Estimates, from a fitted model

# ML-estimated Debye characteristic temperature [kelvin]; ML-estimated average volume per atom [Å³]; ML-estimated energy of formation [eV atom⁻¹]; ML-estimated total thermal conductivity [W/(m K)]
Ni4Sb5.71Sn6.29: 256 22 -0.23 33.9
Na3Zn2SbO6: 477 11.2 -1.9 2.68
CsMg: 93.8 55 0.05 3.73
AlHfP: 394 17.0 -1.0 14.8
C6F6Ga3N6O3Sm: 268 15.8 -1.3 2.12
Sr3TaNiO6: 410 13.6 -2.9 1.77
Cd0.05Zn0.95Se: 270 23 -0.9 7.3
Co0.95Rh0.05 (P6_3/mmc): 439 11.2 -0.01 101
HfMnSi2: 457 14.3 -0.61 5.7
Y2Au2Sn: 232 23 -0.9 14.3
AgTlCdSnTe4: 141 31 -0.29 0.376
PrHIr3: 240 14.7 -0.47 16.8
Mn0.02Fe2.64Rh5Si2: 368 13.1 -0.55 21.6
Re0.5Mo0.5: 378 15.0 0.01 38.8
NaPtS: 220 19.4 -0.74 6.3
HfV: 188 18.1 -0.06 15.0
GaFeIr2: 278 13.6 -0.33 24.7
Sr2CuTe0.03W0.97S6: 246 22 -1.3 0.85
LaCu2Si: 279 18.9 -0.47 13.4
YPS: 413 19.6 -1.8 3.51
Hf0.83Ta0.17: 192 22 -0.03 18.6
Ti5In2Ga: 346 18.1 -0.31 3.16
SrPtZn: 212 22 -0.69 43.9
In0.95Al0.05H3C2S5: 193 18.6 -0.15 1.59